| Formula | Symmetry | Case | Method | Remark | Result |
|---|---|---|---|---|---|
| lanthanum vanadate (LaVO$_4$) | I4$_1$/amd, no. 141 | vanadium-on-lanthanum antisite defect | ML-HSE | further charges may be stable | (+/0) donor level above the valence band 2.28 eV |
| PdFr$_2$As | Cmcm, no. 63 | palladium vacancy (V$_{Pd}$) diffusion, ion charge: 1, path: the easiest | ML-r2SCAN+rVV10 on a learned potential's paths | - | diffusion energy barrier 1.13 eV |
| C$_2$Li$_8$NSe$_2$P | P2$_1$/c, no. 14 | - | ML-r2SCAN+rVV10 | - | hole eff. mass 1.36 m0 |
| Ba$_2$CIrO$_6$ | C2/m, no. 12 | at 300 K | ML-r²SCAN | - | lattice thermal conductivity κ$_l$ in the absence of isotopic disorder 2.47 W m⁻¹ K⁻¹ |
| Sn$_5$Nb$_3$Y | Pbcm, no. 57 | (010) facet | ML-r²SCAN | - | surface energy σ 1.11 J m-2 |
| a-Si$_{0.64}$B$_{0.23}$Zr$_{0.13}$O$_{1.59}$N$_{0.197}$ | - | - | ML-r2SCAN+rVV10 | a learned potential made the glass | tensile modulus 69 GPa |
| P21 Te2O5(10-1) on Pnma CsPbBr3(010), fit 2 | - | - | ML-r2SCAN+rVV10 | this method failed a lab check | interface separation energy 0.66 J m-2 |
| AlK$_3$S$_4$ | Fmm2, no. 42 | - | ML-r2SCAN+U | without LO-TO splitting | highest Γ-point phonon frequency 533 1/cm |
| Ni$_4$Mg$_5$Zr | P4/mmm, no. 123 | - | ML-r²SCAN | - | predicted band gap 0.00 eV |
| CoO7SeW | #57 | - | ML-HSE | - | optical permittivity ε$_{opt}$ 3.59 |
| Ga$_7$In$_7$Ba$_{10}$Te$_{29}$S$_2$ | C2, no. 5 | (20-1) facet, from the bulk band edges | ML-r2SCAN+rVV10 | - | VBM depth below vacuum 5.20 eV |
| dicesium zinc tetrachloride (Cs$_2$ZnCl$_4$) | Fd-3m, no. 227 | - | ML-r²SCAN | - | hole eff. mass 2.63 m0 |
| carbon (C) | P6$_3$/mmc, no. 194 | dilute limit of P doping | ML-r2SCAN+rVV10 | - | dissolution energy from the elemental solute 4.99 eV |
| YPr$_2$Rb$_9$Te$_9$ | Pmmn, no. 59 | - | ML-r2SCAN+rVV10 | - | hole eff. mass 1.84 m0 |
| a-Si$_{0.5}$Sc$_{0.5}$O$_{1.187}$N$_{0.375}$ | - | - | an ML model of a learned potential | - | mass per unit volume 3.20 g/cc |
| ZnO(11-20) on Cs$_2$Se$_3$(010) | - | - | ML-r2SCAN+rVV10 | this method failed a lab check | interface separation energy 0.62 J m-2 |
| Ru$_5$Ag$_3$Ga$_2$Ca$_4$Ba$_6$ | Pmmm, no. 47 | - | ML-r²SCAN | - | shear elastic modulus 15.1 GPa |
| CuZn | P6$_3$/mmc, no. 194 | (0001) facet | an ML model of the study of adsorption in HSE06 (starting from r2SCAN's structures) | - | E$_{ads}$ of CO (HSE06) -0.38 eV |
| Mn$_2$Sb$_4$Ge$_2$C | Fmmm, no. 69 | - | ML-r²SCAN | - | heat of formation 0.11 eV atom⁻¹ |
| a-Ge$_{41}$Te$_9$Se$_{39}$S$_{11}$ | - | - | ML-r2SCAN+rVV10 | a learned potential made the glass | energy of formation -0.14 eV atom⁻¹ |
| FePd | P21/m | (100) surface | ML-r²SCAN | - | electron work function 4.46 eV |
| Rh | Fm-3m | dilute Ti solute | ML-r²SCAN | - | dissolution energy from the elemental solute -2.68 eV |
| amorphous Si66K34 oxide | - | - | ML-r2SCAN+rVV10 | a learned potential made the glass | density (d) 2.27 g/cc |
| PbSn$_3$Ga$_{20}$ | P4/nbm, no. 125 | - | ML-r²SCAN | - | heat of formation 0.12 eV atom⁻¹ |